Output of a DFT surrogate for real and hypothetical materials.

With ML-r2SCAN meta-GGA, we obtain for In21Si42Se37 glass (remark: a learned potential made the glass) a static dielectric constant of 17.
Calculations on Ge15Te52S33 glass with ML-r2SCAN meta-GGA (remark: a learned potential made the glass) yield a static dielectric constant of 19.
With ML-r2SCAN meta-GGA, we obtain for 60.6HfO2·33WO3·6.4Ta2O5 glass (remark: a learned potential made the glass) a static dielectric constant of 15.
Calculations on 47.1Sc2O3·29.4SnO2·23.5ZnO glass with ML-r2SCAN meta-GGA (remark: a learned potential made the glass) yield a static dielectric constant of 18.
With ML-r2SCAN meta-GGA, we obtain for amorphous Co80P20 oxide (remark: a learned potential made the glass) a static dielectric constant of 11.
Calculations on amorphous Si71N17Nb12 oxide with ML-r2SCAN meta-GGA (remark: a learned potential made the glass) yield a static dielectric constant of 5.3.
With ML-r2SCAN meta-GGA, we obtain for 48TeO2·32SiO2·20ZnO glass (remark: a learned potential made the glass) a static dielectric constant of 12.
With ML-r2SCAN meta-GGA, we obtain for 43HfO2·31MgO·26SrO glass (remark: a learned potential made the glass) a static dielectric constant of 15.